BaPO$_2$Cl (Cmcm), (010)-oriented surface | ML-DFT-r2SCAN | valence band maximum below the vacuum level 6.05 eV
Y$_{36}$IrW$_5$O$_{72}$ (P-1) | ML-DFT-HSE06 | predicted band gap E$_g$ 2.10 eV
In0.375Ga0.625As0.3125P0.6875/Si0.34375Ge0.65625 on GaAs(001) | ML-HSE06 + spin-orbit coupling (remark: this method failed a lab check) | conduction-band offset (Si$_{0.34375}$Ge$_{0.65625}$ minus In$_{0.375}$Ga$_{0.625}$As$_{0.3125}$P$_{0.6875}$) -0.14 eV
amorphous La54Zr46 oxynitride with 60% N | ML-r2SCAN+rVV10 (remark: a learned potential made the glass) | density 5.85 g cm⁻³
Gd on InP(001) | ML-DFT-r2SCAN | interfacial energy γ -3.53 J m-2
Pd$_2$Ge/AlGaN$_2$(000-1) | ML-r2SCAN with HSE06 band edges (remark: this method failed a lab check) | n-type Schottky barrier 3.00 eV
foordite (SnNb$_2$O$_6$), $\mathrm{C_{O}}$ defect | ML-DFT-HSE06 (remark: further charges may be stable) | (0/−) CTL above the VBM 0.93 eV
K₂AgGaF₆ (potassium silver gallium fluoride) (Fm3̄m, No. 225) | ML-DFT-HSE06 | predicted band gap E$_g$ 4.41 eV